Surrogate-model predictions

tetragonal FePd(001)/cubic PrMg₂(100) / ML-estimated r2SCAN+rVV10 / interface separation energy: 3.17 J/m^2
cubic Mo₃Al₂C(100)/tetragonal CuInSe₂(110) / ML-estimated r2SCAN+rVV10 (remark: this method failed a lab check: work of separation) / interface separation energy: 1.87 J/m^2
hexagonal LaCu₂(0001)/cubic GdSb(100) / ML-estimated r2SCAN+rVV10 / interface separation energy: 1.87 J/m^2
orthorhombic Nb₃B₄(101)/orthorhombic CuSe₂(010) / ML-estimated r2SCAN+rVV10 / interface separation energy: 3.1 J/m^2
cubic Ni₃Si(100)/cubic V(100) / ML-estimated r2SCAN+rVV10 / interface separation energy: 4.95 J/m^2
cubic Fe₃Si(100)/tetragonal FeNi(001) / ML-estimated r2SCAN+rVV10 / interface separation energy: 5.34 J/m^2
tetragonal Hf₂Si(001)/tetragonal MnPt(001) / ML-estimated r2SCAN+rVV10 / interface separation energy: 4.29 J/m^2
cubic NdZn(110)/hexagonal PbI₂(0001) [4H polytype] / ML-estimated r2SCAN+rVV10 (remark: this method failed a lab check: work of separation) / interface separation energy: 0.8 J/m^2
cubic CoAl(110)/orthorhombic CrB(010) / ML-estimated r2SCAN+rVV10 / interface separation energy: 4.74 J/m^2
orthorhombic AlGaN₂(010) [wurtzite (10-10)]/cubic C(111) / ML-estimated r2SCAN+rVV10 / interface separation energy: 3.67 J/m^2
P4/nmm AgLaOS(001) on F-43m ZnS(110) / ML-estimated r2SCAN+rVV10 / interface separation energy: 0.79 J/m^2
orthorhombic Cu₃Sn(001)/rhombohedral Bi₂Se₃(0001) / ML-estimated r2SCAN+rVV10 (remark: this method failed a lab check: work of separation) / interface separation energy: 0.38 J/m^2
cubic HfRu(110)/hexagonal BaAgSb(10-10) / ML-estimated r2SCAN+rVV10 (remark: this method failed a lab check: work of separation) / interface separation energy: 1.48 J/m^2
hexagonal NdGa₂(0001)/cubic Si(111) / ML-estimated r2SCAN+rVV10 (remark: this method failed a lab check: work of separation) / interface separation energy: 2.81 J/m^2
Pm-3m HfIr3(110) on F-43m GaAs(110) / ML-estimated r2SCAN+rVV10 (remark: this method failed a lab check: work of separation) / interface separation energy: 3.49 J/m^2
tetragonal ScVO₄(110)/hexagonal ZnO(11-20) / ML-estimated r2SCAN+rVV10 / interface separation energy: 0.74 J/m^2